Values estimated by a neural network (not first-principles results)

We ran ML-r2SCAN+rVV10 on K2NpCl6 (C2/m, monoclinic) and found that its hole effective mass m_p* is 16.2 mₑ.

We ran ML-HSE06+D3 on Fe2ZnB2O7 (P-42_1m, tetragonal) and found that its E_f is -2.01 eV atom⁻¹.

When ScZr2AlN (Imma, orthorhombic) is calculated with ML-DFT-r2SCAN, the shear modulus G is 76 GPa.

When Al9InCo3Cu8 (C2/m) is calculated with ML-DFT-r2SCAN, the E_f is -0.24 eV atom⁻¹.

When the (100) surface of Sr6InAl2 (Immm) is calculated with ML-RPBE, the adsorption energy of atomic hydrogen at the GGA-RPBE level is -0.60 eV.

When RhCuAl2 (110) (Fm-3m, cubic) is calculated with ML-r2SCAN+rVV10, the surface energy σ is 1.70 J m-2.

We ran ML-DFT-r2SCAN on Hg and F on each other's sites in Na6HgF8 (Fm-3m) (charge: 0) and found that its E_f (close antisite pair) is 4.40 eV.

When Li_Zn in AgCuZnSnTe4 (I-4, tetragonal) (optimal growth conditions for forming the defect) is calculated with ML-r2SCAN+rVV10 with HSE06 band edges (remark: further charges may be stable), the E_form (E_F at midgap) is 0.15 eV.